Formula; Space group; Functional; Remark; Result
PrZn₂Al₂(001); No. 139; ML-DFT-PBEsol; -; work function 2.9 eV
β-Ga₂O₃(2̄01)–PtGa₂ interface; -; ML-r²SCAN with HSE06 band edges; this method failed a lab check; electron barrier 0.5 eV
La₂Ni₂Se; No. 9; ML-DFT-r2SCAN; -; resistivity at 300 K 193 μΩ cm
glassy silicon aluminum oxide (Si₀.₇₁Al₀.₂₉O₁.₈₅₅); -; ML-DFT-r2SCAN; a learned potential made the glass; formation energy -2.9 eV/atom
MnScF₅; No. 15; ML-r²SCAN+U and HSE06; -; static permittivity 10
hexagonal La(0001)/cubic SrTiO₃(100) interface; -; ML-r²SCAN+rVV10 with HSE06 band edges; this method failed a lab check; electron barrier 0.1 eV
orthorhombic Zn₂PN₃(100)/tetragonal ScVO₄(100) interface; -; ML-r²SCAN+rVV10; this method failed a lab check; work of separation 0.8 J/m²
Ga₁₄TcSiN₁₆(130); No. 8; ML-DFT-r2SCAN; -; ionization potential 4.6 eV